formula, functional, shortest distance across [Å]
LaOF(100) on a SrMg2As2(10-11) substrate, ML-r2SCAN+rVV10, 1.95
"P63/mmc PdTe(10-10) on R-3c Al2O3(0001), fit 2", ML-r2SCAN+rVV10, 2.68
Ba2NF(0001) on a K3Sb(0001) substrate, ML-r2SCAN+rVV10, 2.60
Cr(111) on a TaS2(0001) substrate, ML-r2SCAN+rVV10, 2.30
P63/mmc Sc2O2S(0001) on Pnma MgB4(001), ML-r2SCAN+rVV10, 1.55
ScB2(10-11) on a HfSe3(001) substrate, ML-r2SCAN+rVV10, 2.11
"R-3m RbHoO2(10-11) on Fm-3m TiC(100), fit 2", ML-r2SCAN+rVV10, 1.95
Ta2Ni(211) on a B(10-11) substrate, ML-r2SCAN+rVV10, 2.04
Cmc21 WP2(010) on Ibam SiSe2(110), ML-r2SCAN+rVV10, 2.88
Cs2P3(111) on a HfSe3(001) substrate, ML-r2SCAN+rVV10, 3.50
Nb5Te4(100) on an Y6WO12(11-20) substrate, ML-r2SCAN+rVV10, 2.11
K2PtCl6(110) on a Li3NbO4(110) substrate, ML-r2SCAN+rVV10, 2.52